Estimates, from a fitted model

# ML-estimated bulk modulus K [gigapascals]; ML-estimated Young's modulus E [gigapascals]; ML-estimated Debye temperature [K]; ML-estimated highest phonon frequency ω_max [meV]
Si3Rh5: 222, 220, 378, 52.3
Yb3ClO4: 100, 130, 318, 70.8
Hf2AlC0.39N0.61: 165, 260, 417, 76.2
Sr6TmGe2C2N9: 79, 90, 335, 180
Dy0.2Tb1.8O3: 149, 170, 390, 75.3
Er3Se2NO: 89, 120, 268, 67.4
Mo0.99Fe0.01: 265, 320, 453, 32.0
K4Ti5O12: 87, 120, 473, 108
BaNb2Ge9: 88, 150, 340, 35.8
PbCu2O4: 129, 110, 305, 78.3
TmRu4P12: 181, 250, 559, 63.2
Li6FeSb3: 33.1, 53, 275, 44.4
Cd0.14Mg0.86O: 151, 250, 733, 73.4
ScMnAlSiO6 [C2, monoclinic]: 165, 210, 668, 121
ZrCu2: 123, 120, 307, 28.6
Zn0.92Be0.08Te: 53, 64, 230, 44.7